Task: estimate the ML-r²SCAN result for HfZrScNi₃ (space group Pmma).
Answer: ε″ (interband, 1.5 eV) 18.8

Task: estimate the ML-r²SCAN result for U₂NiPdGa₄ (space group Amm2).
Answer: reflectivity at 633 nm 54.9 %

Task: estimate the ML-r²SCAN result for BaAu₄Al₈ (space group Cm).
Answer: L* (CIELAB colour) 82.9

Task: estimate the ML-r2SCAN with HSE06 band edges result for a Fe_Bi center in Ti₂Rh₂AlBi (space group I-42d) (remark: further charges may be stable).
Answer: (0/-1) defect level below the bottom of the conduction band 0.82 eV

Q: What does ML-r2SCAN+rVV10 shifted to the HSE06 gap give for Cs₄TlZn₂AgSe₆ (space group P2₁)?
A: The direct optical absorption coefficient α at λ = 589 nm is 3.1 per μm.

Q: What does ML-HSE give for Cs₂Au₂OS (space group Pmma)?
A: The estimated band gap with SOC is 2.49 eV.

Q: What does ML-r2SCAN+U and HSE06 give for Mn₂CrAlO₆ (space group P1)?
A: The highest longitudinal piezoelectric coefficient g is 38 mV m/N.

Q: What does ML-r2SCAN+rVV10 give for Sr2Bi4Sb (space group I4/mmm)?
A: The largest principal value of ωp is 6.68 eV.

Q: What does ML-r²SCAN give for Zr3B2Ge4 (space group C2/m)?
A: The universal elastic anisotropy (AU) is 0.65.

Task: estimate the ML-r²SCAN result for Ba₄Mg₈Zn₃ (space group P-3m1).
Answer: RMS Fermi velocity 3.55 ×10⁵ m/s

Q: What does ML-HSE06 + SOC give for the Si₀.₆₂₅Ge₀.₂₅Sn₀.₁₂₅/Si₀.₆₂₅Ge₀.₃₇₅ heterojunction (substrate: Si₀.₅Ge₀.₅(001))?
A: The estimated energy gap of Si₀.₆₂₅Ge₀.₂₅Sn₀.₁₂₅ is 0.74 eV.

Q: What does ML-r²SCAN give for Ir₅Te₈ (space group P-3m1)?
A: The ε″ (interband, 0.75 eV) is 32.0.

Q: What does ML-r²SCAN give for Sc2Ge2O7 (space group P-1)?
A: The energy separation between the two lowest conduction bands is 0.42 eV.

Task: estimate the ML-r²SCAN result for Sr₃Mg₂Ge₁₀Sb₅S₃O₂ (space group I4mm).
Answer: incompressibility K 54 GPa

Q: What does ML-r²SCAN give for LaBa₇ (space group Fm-3m) (remark: probably metallic, and in good metals electrons carry most of the heat)?
A: The minimum phonon thermal conductivity is 0.200 W/(m·K).

Q: What does ML-r2SCAN+rVV10 give for the F-43m GaP(110)/I4₁/a CaMoO₄(001) interface?
A: The dipole potential step across the interface is 0.79 eV.